Estimates for ideal, clean interfaces

Within ML-estimated r2SCAN+rVV10, HoMg(110) grown on Lu2WO6(001) (remark: this method failed a lab check: work of separation) is found to have an interfacial work of separation of 2.79 J m⁻². Within ML-estimated r2SCAN+rVV10, Ru2Si(100) grown on PrAlO3(11-20) (remark: this method failed a lab check: work of separation) is found to have an interfacial work of separation of 1.9 J m⁻². Within ML-estimated r2SCAN+rVV10, V3B4(001) grown on RuSb2(101) (remark: this method failed a lab check: work of separation) is found to have an interfacial work of separation of 3.49 J m⁻². Within ML-estimated r2SCAN+rVV10, LaS(100) grown on ZnF2(100) (remark: this method failed a lab check: work of separation) is found to have an interfacial work of separation of 1.17 J m⁻². Within ML-estimated r2SCAN+rVV10, WSi2(101) grown on OsAs2(010) (remark: this method failed a lab check: work of separation) is found to have an interfacial work of separation of 2.39 J m⁻². Within ML-estimated r2SCAN+rVV10, PdCu3(111) grown on SrZn2P2(0001) (remark: this method failed a lab check: work of separation) is found to have an interfacial work of separation of 1.91 J m⁻². MnAs(10-10) grown on PdTe(0001) was studied in ML-estimated r2SCAN+rVV10, where its interfacial work of separation equals 1.49 J m⁻². Within ML-estimated r2SCAN+rVV10, Fm-3m Ca(100) on Pnma ZrPtGe(100) is found to have an interfacial work of separation of 2.74 J m⁻². Rh(111) deposited on Ga-terminated Ti2GaC(0001) was studied in ML-estimated r2SCAN+rVV10 (remark: this method has passed no lab check, and failed one on pairs that react), where its interfacial work of separation equals 4.48 J m⁻². Within ML-estimated r2SCAN+rVV10, ZrN(100) grown on Er(10-11) is found to have an interfacial work of separation of 2.39 J m⁻². Ti8C5(0001) grown on LaGaO3(110) was studied in ML-estimated r2SCAN+rVV10 (remark: this method failed a lab check: work of separation), where its interfacial work of separation equals 3.03 J m⁻². Within ML-estimated r2SCAN+rVV10, Im-3m Nb(110) on I41/amd LuPO4(110) (remark: this method failed a lab check: work of separation) is found to have an interfacial work of separation of 1.33 J m⁻². LaCu2(10-11) grown on WS2(0001) was studied in ML-estimated r2SCAN+rVV10 (remark: this method failed a lab check: work of separation), where its interfacial work of separation equals 1.03 J m⁻². Si(110) grown on CuGaS2(101) was studied in ML-estimated r2SCAN+rVV10, where its interfacial work of separation equals 1.57 J m⁻². Within ML-estimated r2SCAN+rVV10, Sm2O2S(01-11) grown on Bi2In4S9(001) is found to have an interfacial work of separation of 0.67 J m⁻². Pmmn TaNi3(010) on P21/c Co2Al9(001) was studied in ML-estimated r2SCAN+rVV10, where its interfacial work of separation equals 4.73 J m⁻². Within ML-estimated r2SCAN+rVV10, La2Sn2O7(100) grown on TmN(100) is found to have an interfacial work of separation of 1.39 J m⁻². Within ML-estimated r2SCAN+rVV10, R-3m LiRhO2(10-14) on I4/mmm Ba3In2O6(001) is found to have an interfacial work of separation of 1.16 J m⁻². Within ML-estimated r2SCAN+rVV10, TeO2(110) grown on GdNbO4(22-1) is found to have an interfacial work of separation of 1.18 J m⁻². Y3Ge5(010) grown on RbI(110) was studied in ML-estimated r2SCAN+rVV10 (remark: this method failed a lab check: work of separation), where its interfacial work of separation equals 0.43 J m⁻². Within ML-estimated r2SCAN+rVV10, W2B(101) grown on RbSmS2(0001) (remark: this method failed a lab check: work of separation) is found to have an interfacial work of separation of 0.34 J m⁻². Within ML-estimated r2SCAN+rVV10, FePt(100) grown on Pb2OClF(010) (remark: this method failed a lab check: work of separation) is found to have an interfacial work of separation of 0.8 J m⁻². Within ML-estimated r2SCAN+rVV10, MgBe2N2(10-11) grown on LaYO3(100) is found to have an interfacial work of separation of 1.15 J m⁻². Within ML-estimated r2SCAN+rVV10, YbIn(100) grown on BeS(110) (remark: this method failed a lab check: work of separation) is found to have an interfacial work of separation of 0.96 J m⁻².